crystal & symmetry & system & method & remark & result \\
\hline
(001) C11H8N4 surface & P2_1/m & from the bulk band edges & ML-r2SCAN & - & IP 5.72 eV \\
AuRa3 & Pnma & - & ML-r2SCAN & - & shear elastic modulus 5.8 GPa \\
amorphous SiO2 with a PdV metal gate & - & - & ML-r2SCAN & a learned potential made the glass & ideal work of separation with unrelaxed surfaces 0.67 J/m^2 \\
amorphous As13Te40In47 & - & - & ML-r2SCAN with HSE06's shift & a learned potential made the glass; this method failed a lab check & estimated Tauc band gap 0.54 eV \\
TiPb2O3 & Cm & - & ML-r2SCAN+U & - & estimated bandgap energy 0.00 eV \\
AlAs1−xPx (x = 0.25)/Si heterostructure (substrate: InP(001)) & - & - & ML-HSE06+SOC & this method failed a lab check & band offset VBM(AlAs0.75P0.25) − VBM(Si) -0.48 eV \\
Mn4YP2 & P4_2/mnm & interchange of one Y atom and one P atom, charge: 0 & ML-r2SCAN & - & energy required to interchange two atoms on nearby lattice sites 4.54 eV \\
Al2SiO4Cl2 & Pnma & Al antisite on the Si site (Al_Si) & ML-r2SCAN with HSE06 band edges & further charges may be stable & (0/-) level relative to the valence band maximum 1.88 eV \\